Machine-learning estimates, not calculations

Q: What does surrogate hybrid DFT (HSE06) give for the vacancy-Ni pair (V_Ga–Ni_i) in zinc-blende gallium antimonide (space group F-43m)?
A: The Eb for p-type limit, EF = Ev (positive if bound) is 0.74 eV.

Q: What does estimated DFT (r2SCAN) give for V_Ge-mediated In_Ge diffusion in rutile germanium dioxide (charge state -5)?
A: The migration barrier is 2.52 eV.